monoclinic Ca2La(CO3)3F (P2_1/m) was studied in ML-DD-r2SCANH with spin-orbit coupling, where its DD-r²SCANH direct–fundamental gap difference Eg,dir − Eg equals 0.04 eV.

orthorhombic ordered AgIn0.5Al0.5O2 (Pccm) was studied in ML-DD-r2SCANH with spin-orbit coupling, where its DD-r²SCANH direct–fundamental gap difference Eg,dir − Eg equals 0.47 eV.

Within ML-DD-r2SCANH with spin-orbit coupling, C10H10B2N4 (P21/m) is found to have a DD-r²SCANH direct–fundamental gap difference Eg,dir − Eg of 0.06 eV.

Within ML-DD-r2SCANH with spin-orbit coupling, trigonal CaZn2F6 (P-31m) is found to have a DD-r²SCANH direct–fundamental gap difference Eg,dir − Eg of 0.26 eV.

rhombohedral YAlCO (R-3m) was studied in ML-DD-r2SCANH, where its DD-r²SCANH direct–fundamental gap difference Eg,dir − Eg equals 1.04 eV.

Within ML-DD-r2SCANH with spin-orbit coupling, Be3Se2S (Immm) is found to have a DD-r²SCANH direct–fundamental gap difference Eg,dir − Eg of 0.07 eV.

Within ML-DD-r2SCANH with spin-orbit coupling, monoclinic ordered AuIn0.5Ga0.5O2 (C2/m) is found to have a DD-r²SCANH direct–fundamental gap difference Eg,dir − Eg of 0.77 eV.

Within ML-DD-r2SCANH with spin-orbit coupling, orthorhombic Ag2SnSeS2 (Cmc2_1) is found to have a DD-r²SCANH direct–fundamental gap difference Eg,dir − Eg of 0.01 eV.